# Properties predicted by machine learning for materials that may not exist

With ML-DFT-r2SCAN, we obtain for Zr<sub>4</sub>Ti<sub>16</sub>Al<sub>5</sub>P<sub>15</sub> (zirconium titanium aluminum phosphide) (P4mm) a modulus of rigidity (G) of 91 GPa. With ML-r²SCAN+rVV10 with HSE06 band edges, we obtain for Ga<sub>2</sub>AsP(001) [P-4m2] [zincblende (100)]/Ca<sub>4</sub>Sb<sub>2</sub>O(001) [I4/mmm] a valence band offset ΔE<sub>v</sub> (positive if lower in Ca<sub>4</sub>Sb<sub>2</sub>O) of -0.25 eV. Calculations on a-Nb<sub>0.66</sub>Y<sub>0.34</sub>O<sub>2.16</sub> with ML-r²SCAN+rVV10 (remark: a learned potential made the glass) yield a Young modulus of 87 GPa. With ML-DFT-r2SCAN, we obtain for Ag<sub>2</sub>BeSiS<sub>4</sub> (Pc) a predicted bandgap energy of 2.85 eV. Calculations on KTaO3/PbHf0.25Ti0.75O3 on BaTiO3(001) with an ML model of a dielectric-dependent hybrid + SOC (remark: this method failed a lab check) yield a conduction band offset ΔE<sub>c</sub> (positive if lower in KTaO<sub>3</sub>) of -0.20 eV. Calculations on MnCo<sub>2</sub>Se<sub>2</sub>O<sub>8</sub>F<sub>6</sub> (P-1) with ML-r²SCAN+U (remark: without LO-TO splitting) yield a maximum zone-center phonon frequency (no LO-TO splitting) of 945 cm⁻¹. With ML-DFT-HSE06, we obtain for ScTa(AsO<sub>4</sub>)<sub>2</sub>(SO<sub>4</sub>) (Cc) a predicted bandgap energy of 5.28 eV. With ML-r²SCAN+rVV10, we obtain for ruthenium tetracarbonyl (Ibam) a conduction-band effective mass of 2.76 m₀. Calculations on a-Co<sub>0.51</sub>B<sub>0.35</sub>P<sub>0.14</sub> with ML-DFT-r2SCAN (remark: a learned potential made the glass) yield an energy of formation of -0.12 eV per atom. Calculations on Tl2MgSiTe4 (I-42m, #121) (T = 300 K) with ML-DFT-r2SCAN yield an isotopically pure lattice thermal conductivity of 0.40 W/m-K. Calculations on the Yb-V-Pd compound Yb<sub>15</sub>V<sub>3</sub>Pd<sub>10</sub> (P6/mmm) with ML-DFT-PBEsol yield a bulk resistivity at room temperature of 66 μΩ·cm. With ML-DFT-HSE06, we obtain for GaNbO<sub>3</sub> (gallium niobium oxide) (P-1) a predicted bandgap energy of 1.05 eV. With ML-HSE06 + SOC, we obtain for the InP/Al<sub>0.5</sub>Ga<sub>0.5</sub>As interface, pseudomorphic on GaAs(001) (remark: this method failed a lab check) a conduction band offset ΔE<sub>c</sub> (positive if lower in InP) of 0.56 eV. Calculations on In<sub>2</sub>SeS<sub>4</sub> (Pnna) with ML-DFT-r2SCAN yield a r2SCAN high-frequency relative permittivity of 6.46. Calculations on crystalline W<sub>3</sub>ScN<sub>4</sub>/ZrO<sub>2</sub>, with 2 O/nm² at the interface with ML-DFT-r2SCAN (remark: a learned potential made the glass; this method failed a lab check) yield an effective workfunction Φ<sub>eff</sub> of 3.90 eV. Calculations on CsICl<sub>2</sub>(01-12) [R-3m]/CuGaS<sub>2</sub>(101) [I-42d] with ML-r²SCAN+rVV10 with HSE06 band edges yield a valence band offset ΔE<sub>v</sub> (positive if lower in CuGaS<sub>2</sub>) of -1.33 eV. With an ML model of a dielectric-dependent hybrid + SOC, we obtain for the LaGa<sub>0.75</sub>Sc<sub>0.25</sub>O<sub>3</sub>/SrSnO<sub>3</sub> interface, pseudomorphic on SrTiO<sub>3</sub>(001) (remark: this method failed a lab check) a valence band offset ΔE<sub>v</sub> (positive if lower in SrSnO<sub>3</sub>) of 0.70 eV. With ML-r²SCAN+rVV10 with HSE06 band edges, we obtain for the TiO<sub>2</sub>(101) (anatase structure)–Ba(110) interface an n-type Schottky barrier height of -0.02 eV. Calculations on the (01-15) surface of UTb<sub>3</sub>N<sub>4</sub> (uranium terbium nitride) (R-3m) with ML-DFT-r2SCAN yield a surface energy γ of 1.58 J/m^2. Calculations on Tl<sub>2</sub>Fe<sub>4</sub>O<sub>9</sub> (thallium iron oxide) (P312) with ML-DFT-r2SCAN (remark: without LO-TO splitting) yield a maximum zone-center phonon frequency (no LO-TO splitting) of 653 cm⁻¹. Calculations on HfSnO<sub>4</sub> (hafnium tin oxide) (I4<sub>1</sub>/amd) with ML-DFT-r2SCAN yield a directionally averaged lattice thermal conductivity κ<sub>l</sub> at 300 K for a monoisotopic composition (Peierls–Boltzmann equation, r2SCAN) of 6.7 W/m-K. With ML-r²SCAN with HSE06 band edges, we obtain for a B vacancy defect in boron selenide (Pbcn) (at the chemical potential limit most favorable to the defect) (remark: further charges may be stable) a formation energy with the Fermi level at midgap of 0.66 eV. With ML-r²SCAN+rVV10, we obtain for the V<sub>2</sub>O<sub>5</sub>(001) (shcherbinaite structure)–Nb(110) interface (remark: this method failed a lab check) a separation work of 3.77 J/m^2. With ML-r²SCAN with HSE06 band edges, we obtain for an O vacancy defect in strontium tungstate (P4/nbm) (remark: further charges may be stable) a (+/0) thermodynamic transition level above the valence band edge of 3.44 eV. Calculations on the (121) surface of La3GaN (Imma) with ML-r²SCAN+rVV10 yield a surface energy γ of 1.09 J/m^2. Calculations on ZnMgV<sub>2</sub>O<sub>7</sub> (zinc magnesium vanadium oxide) (P2<sub>1</sub>) with ML-r²SCAN+U yield a predicted bandgap energy of 3.22 eV. Calculations on a-CH (atomic ratio C:H = 77:23, 2.646 g/cc) with ML-r²SCAN+rVV10 (remark: a learned potential made the glass) yield an energy of formation of 0.41 eV per atom. With ML-DFT-r2SCAN, we obtain for the interchange of one Sn atom and one V atom in TaBe<sub>2</sub>Nb<sub>5</sub>V<sub>8</sub>Sn (Cm) (charge: 0) a ΔE for site exchange of a nearby atom pair of 0.14 eV. Calculations on double perovskite Ca<sub>2</sub>GaTaO<sub>6</sub> with ML-r²SCAN+U and HSE06 yield a high-frequency dielectric constant of 3.98. Calculations on a dilute solid solution of silicon in hexagonal close-packed molybdenum with ML-DFT-r2SCAN yield an E<sub>sol</sub> relative to the pure solute element of -0.63 eV. With ML-r²SCAN+U and HSE06, we obtain for BaCuFeF<sub>7</sub> (barium copper iron fluoride) (Cc) a static dielectric constant ε<sub>0</sub> of 10.1. With ML-DFT-HSE06, we obtain for a Tb-for-Al substitution in Al<sub>2</sub>CS (P-4m2) (remark: further charges may be stable; 4f levels left out) a (0/-) thermodynamic transition level above the valence band edge of 1.70 eV.